Estimates only: a machine-learned model predicted what each named method would give, and no value below is a calculation or measurement. Some random noise has been added.

Modelling a pair made of an Ag interstitial and a Sb-on-N substitution in BN (F-43m) with surrogate hybrid DFT (HSE06), one finds that the association energy (positive if bound) for neutral defects is 1.0 eV.
Result for a Ti–vacancy defect pair (Ti<sub>Be</sub>–v<sub>O</sub>) in bromellite (beryllium oxide), surrogate hybrid DFT (HSE06) level, E<sub>bind</sub> (neutral pair from neutral constituents, energy released on pairing): 0.14 eV.
According to surrogate hybrid DFT (HSE06), the E_b for neutral defects (> 0 is attractive) for a pair made of Cd-site Li and Cd-site C in zincblende CdTe (F-43m, #216) equals 1.32 eV.
The surrogate hybrid DFT (HSE06) prediction for the binding energy E<sub>b</sub> (neutral pair from neutral constituents, positive means attraction) of In on Al's site next to Li on Al's site in wurtzite AlN (P63mc) is 0.7 eV.
In surrogate hybrid DFT (HSE06), the E_bind for neutral defects (positive = bound) associated with a Br–Nb defect pair (BrP–NbGa) in zinc blende gallium(III) phosphide (#216) is 0.4 eV.
The surrogate hybrid DFT (HSE06) result for the association energy (energy released on pairing) for neutral pair from neutral constituents of H on O's site next to S on O's site in alpha-SnO (P4/nmm) is 0.66 eV.
At the surrogate hybrid DFT (HSE06) level, the complex binding energy for neutral defects (energy cost of separating the pair) for the chlorine-indium pair (ClO–InGe) in rutile germanium dioxide is 3.8 eV.
System: Ge on Sc's site next to Sn on Sc's site in cubic Sc2O3 (Ia-3); functional: surrogate hybrid DFT (HSE06); pairing energy (neutral defects, positive = bound): about 0.14 eV.
The value we adopt for the surrogate hybrid DFT (HSE06) pair binding energy (neutral pair from neutral constituents, isolated defects minus complex) of Se on O's site next to Sn on In's site in bixbyite In2O3 (Ia-3) is -0.36 eV.
System: Li on Ti's site next to interstitial Co in tetragonal SrTiO3 (I4/mcm); functional: surrogate hybrid DFT (HSE06); binding energy (positive if they attract) (between neutral defects): 5.13 eV.
According to surrogate hybrid DFT (HSE06), the E_b (isolated defects minus complex) for neutral defects for S on O's site next to interstitial Hf in ZrSiO4 (I41/amd) equals 0.3 eV.
Q: What is the surrogate hybrid DFT (HSE06) binding energy (positive if they attract) (between neutral defects) for the (La(Y)–Co(i)) defect complex in cubic yttrium oxide? A: 1.03 eV.
Turning to the Cu_i–Mg_B pair in h-boron nitride, the surrogate hybrid DFT (HSE06) binding energy (positive if they attract) (between neutral defects) amounts to about 5.8 eV.
With the surrogate hybrid DFT (HSE06) functional, the association energy (positive means attraction) for neutral defects for the (As$_{\mathrm{O}}$ + Be$_{\mathrm{Hf}}$) complex in hafnium zirconate (Pc, an ordered alloy) works out to 3.5 eV.
For reference, the surrogate hybrid DFT (HSE06) E_bind (neutral defects, positive if bound) for the complex formed by a hydrogen interstitial defect and a silicon dopant on a tellurium site (H_i–Si_Te) in zinc blende cadmium telluride is about 2.35 eV.
With the surrogate hybrid DFT (HSE06) functional, the association energy for neutral defects (> 0 is attractive) for a Ru–Si defect pair (Ru_i–Si_S) in 2H-S2W works out to 2.59 eV.
